Estimates for ideal, clean interfaces

| Formula | Functional | Remark | Ideal work of separation [J m⁻²] |
|---|---|---|---|
| ZnWO4(110)/BaTiSi3O9(0001) stack | ML-r2SCAN+rVV10 | - | 1.55 |
| hexagonal C(0001)/LiNbO2(0001) stack | ML-r2SCAN+rVV10 | this method failed a lab check: work of separation | 0.61 |
| NiSi(111)/SrMg2N2(0001) stack | ML-r2SCAN+rVV10 | this method failed a lab check: work of separation | 2.07 |
| SnSb2Te4(0001)/CdF2(110) stack | ML-r2SCAN+rVV10 | - | 0.34 |